formula, symmetry, system, method, result
ErMnAlFe3, "Imm2, orthorhombic", -, ML-r2SCAN, square root of the mean-square Fermi velocity 2.85 ×10⁵ m/s
Ho2NiRh4O10, "P2_1/c, monoclinic", at 300 K, ML-r2SCAN+U, cutoff frequency for 50% of the phonon heat transport 61.1 cm-1